These notes report only estimates from a machine-learned model of what the named methods would give, not calculations or measurements. Some random noise has been added.

The predicted work of separation for Pb(001) on MnP-structured NiSi(011) with a sheet density of 7.1e14 C atoms per cm² trapped beneath the film (remark: this method has passed no lab check, and failed one on pairs that react), using surrogate r²SCAN+rVV10, is 0.86 J m-2.
Based on surrogate HSE, the binding energy (positive if they attract) (between neutral defects) for the O_Ge-P_Si complex in zinc-blende SiGe (an ordered alloy) is estimated at 0.8 eV.
The short answer is that the surrogate HSE pair binding energy (positive if bound) for neutral defects for Nb(Ge)-Ag(i) in zinc blende Si0.5Ge0.5 (ordered alloy) is 1.99 eV.
The table lists the surrogate r²SCAN interfacial segregation energy (energy at the preferred interface site, taking the semiconductor interior as zero) for F at an interstitial site at the interface that Si(111) forms with CaAl2 (relaxed from COD 1010450) (remark: an idealized interface) as about -3.2 eV.
